Output of a DFT surrogate (not calculations):

Q: What does ML-HSE give for Cs2ReON5 (I4mm, tetragonal)?
A: The estimated band gap is 3.1 eV.

Task: estimate the ML-GW (G₀W₀@r²SCAN) result for MgCd4HgTe6 (Imm2).
Answer: estimated band gap 1.7 eV

Q: What does ML-HSE06 with spin-orbit coupling give for Cu2SeI6 (P-6, hexagonal)?
A: The estimated band gap is 1.4 eV.

Task: estimate the ML-HSE result for BaMg3(CO3)4 (R32).
Answer: estimated band gap 6.8 eV

Task: estimate the ML-HSE result for Y3W2SbO12 (P2, monoclinic).
Answer: estimated band gap 2.7 eV

Q: What does ML-HSE give for Tl2TaI2Br4 (P-3m1, trigonal)?
A: The estimated band gap is 1.2 eV.

Q: What does ML-HSE give for GeSi4H2Cl (C2/m)?
A: The estimated band gap is 1.9 eV.

Q: What does ML-DD-RSH-CAM with spin-orbit coupling give for LiLaO2 (I41/amd)?
A: The estimated band gap is 6.1 eV.